# ML estimates for possibly hypothetical materials

Calculations on Ba6TeSe5 in C2/m (at 300 K) with ML-r²SCAN+rVV10 yield a constant-volume heat capacity of 1.09 MJ/(m³ K).
With ML-r²SCAN+rVV10, we obtain for C12H22CdS4O14 in P-1 a density ρ of 2.02 g/cm³.
With ML-r²SCAN+rVV10, we obtain for Ca3Y3ScTe8 in R-3m a R(650 nm) of 18.7 %.
Calculations on Nb11Co7Pt10Rh in R32 with ML-DFT (r2SCAN) yield an absorption cross section per unit volume of a small sphere in water from 400 to 700 nm of 9.2 μm²/μm³.
Calculations on ZrVGa4 in P4/mmm with ML-DFT (r2SCAN) yield an energy advantage of parallel spin alignment over the best alternative arrangement of -62 meV per magnetic atom.
Calculations on Rb4LaBi3Se8 in R-3m with ML-r²SCAN+rVV10 shifted to the HSE06 gap yield a refractive index at 589 nm (E ⊥ c) of 3.26.
Calculations on Hf6ScTe2 in P-62m with ML-DFT (r2SCAN) yield a SOC-corrected formation energy of -0.33 eV per atom.
With ML-r²SCAN + spin-orbit coupling, we obtain for Ca2HgO2Br2 in C2/m a conduction band spin-splitting energy of 0.0 meV.
Calculations on Y2Ge in P-3m1 with ML-DFT (r2SCAN) yield a spectral width of the indefinite-permittivity range of 0.000 eV.
Calculations on Ti2NbGe2 in P4/mbm with ML-DFT (r2SCAN) yield a spectral width of the indefinite-permittivity range of 0.000 eV.
With ML-DFT (r2SCAN), we obtain for Ni5GePd in P4/mmm an Im ε_inter at ħω = 3 eV of 10.5.
Calculations on Sr7LaPd2 in Pccm with ML-DFT (r2SCAN) yield an Im ε_inter at ħω = 1.5 eV of 14.1.